A fitted model's guesses for known or invented materials

Calculations on a Mg atom occupying an Y lattice site in orthorhombic Y2AlP3 [Cmc2_1] with ML-r2SCAN with HSE06 band edges (remark: further charges may be stable) yield a (0/−1) CTL above the VBM of 0.06 eV. With ML-r2SCAN with HSE06 band edges, we obtain for a Zn atom occupying a Mo lattice site in triclinic Mo3Sb2O14 [P-1] (remark: further charges may be stable) a (0/−1) CTL above the VBM of 1.71 eV. Calculations on the As self-interstitial in orthorhombic Sr2Si4As4O19 [Pnma] with ML-HSE06 (remark: further charges may be stable) yield a (0/−1) CTL above the VBM of 3.80 eV. With ML-r2SCAN with HSE06 band edges, we obtain for Au on Ta's site in Ba4Ta6O19 [I23] (remark: further charges may be stable) a (0/−1) CTL above the VBM of 1.24 eV.